Machine-learning estimates for possibly hypothetical materials (not calculations)

Q: What does ML-r²SCAN with hybrid band edges give for the a-Y0.8Ta0.2O1.7–InAs interface (remark: a learned potential made the glass; this method failed a lab check)?
A: The electron barrier is 3.26 eV.